Learned estimates of DFT results for materials that may not exist (not simulated directly)

formula	space group	case	theory	remark	result
SrZn2As2	P-3m1	(10-11) surface	ML-r2SCAN+rVV10	-	surface energy 0.57 J/m²
6H-SiC(000-1) contacted by IrSn$_2$	-	-	ML-r2SCAN with HSE06 band edges	this method failed a lab check	electron barrier 1.24 eV
Ag$_3$AsSe$_3$(01-12) slab	#161	from the bulk band edges	ML-HSE06	-	ionization energy 5.42 eV
KNa3WO5	C2/m	-	ML-r2SCAN+rVV10	-	hole mass 7.8 m_e
Sr4As2O	I4/mmm	La on Sr's site	ML-HSE06	further charges may be stable	transition level above valence band (+1/0) 1.87 eV
La$_{0.5}$Bi$_{0.5}$ScO$_3$/AgTaO$_3$ heterostructure, strained to KNbO$_3$ (001)	-	-	an ML model of a dielectric-dependent hybrid + SOC	this method failed a lab check	electron barrier from the first layer into the second -0.84 eV
Mo2Pt9Zn	P4/mmm	(100) surface	ML-r2SCAN	-	surface energy 2.04 J/m²
KPdTl$_2$	#63	-	ML-PBEsol	-	phonon-limited resistivity at 300 K 30.8 μΩ cm
RbLiCaLu$_4$O$_8$	#13	-	ML-r2SCAN	-	bulk modulus 95 GPa
SrSnO3/Ba0.5Pb0.5Hf0.75Sn0.25O3 on KNbO3(001)	-	-	an ML model of a dielectric-dependent hybrid + SOC	this method failed a lab check	electron barrier from the first layer into the second 0.72 eV
amorphous Ta$_{0.67}$Al$_{0.25}$Hf$_{0.08}$O$_{2.21}$	-	-	ML-r2SCAN	a learned potential made the glass	static dielectric constant 14.9
Cs$_2$CoSe$_2$(010) slab	#72	-	an ML model of the study of adsorption in HSE06 (starting from r2SCAN+rVV10's structures)	-	adsorption energy of O by HSE06 1.95 eV
RaBr$_2$	#225	-	ML-r2SCAN	-	shear modulus 9.5 GPa
amorphous Lu48Hf45Si7 oxide	-	-	ML-r2SCAN+rVV10	a learned potential made the glass	Young's modulus 129 GPa
MnFe3O5	Cmcm	-	ML-r2SCAN+U	without LO-TO splitting	highest zone-center phonon 628 cm⁻¹
Mo	-	Y in dilute solid solution	ML-r2SCAN	-	heat of solution from its element 1.68 eV
MnCo$_3$	#221	-	ML-r2SCAN	-	mean linear thermal expansion at 300 K 12.5 ppm/K
Ni$_3$PdPt$_{12}$	#123	-	ML-r2SCAN	-	plasma frequency 5.69 eV
Mn$_4$NiGe$_3$O$_8$F$_8$(-311) slab	#2	-	ML-r2SCAN+U	-	surface energy 0.74 J/m²
K$_2$GeO$_2$S	#63	O self-interstitial	ML-HSE06	further charges may be stable	transition level above valence band (+1/0) 0.65 eV
Ca$_2$AgSbO$_6$	#73	-	ML-r2SCAN and r2SCAN+rVV10	-	static dielectric constant 11.9
Ti$_5$WZn$_2$(211) slab	#139	-	ML-r2SCAN	-	adsorption energy of CH3 by r2SCAN -0.46 eV
stack of two TaMn$_2$Se$_3$ monolayers	-	-	ML-r2SCAN+rVV10	this method failed a lab check	work of separation 0.331 J/m²
H$_{19}$AuC$_{16}$SN$_3$	#2	-	ML-r2SCAN+rVV10	-	hole mass 6.4 m_e